Estimates, from a fitted model

What's the ML-estimated band gap energy of Ge₀.₁₄Sn₀.₈₆S? It's 1.21 eV.
The ML-estimated band gap of CaBiO₂I is close to 3.14 eV.
fwiw the ML-estimated band gap of Sn₀.₈₁Ge₀.₁₉Se is 0.59 eV
So the ML-estimated band gap of Cs3TeCl7 is 4.0 electronvolts.
- Cu₁.₃₄MgCr₁.₆₆Se₄ (F4̄3m): ML-estimated band gap ~ 0.97 electronvolts
It is known that Cs₁.₄K₀.₆NbAuS₄ has an ML-estimated energy gap of 2.47 eV.
Table 1. Selected properties of CdCl₁.₉₇F₀.₀₃. ML-estimated band gap: 6.01 eV
Dy2MnVO6 shows an ML-estimated band gap of around 1.43 eV.
It is known that SmO₀.₉S₀.₁Br has an ML-estimated band gap of 4.39 eV.
The tabulated ML-estimated energy gap of Tm₁.₈Zr₀.₂RuS₄ is 0.76 eV.
Nb₀.₀₃Mo₀.₉₇S₂'s ML-estimated band gap is 2.2 eV.
Subject: Ag₂Al₂SiSe₆ ML-estimated bandgap
Hi, the value is 2.83 eV.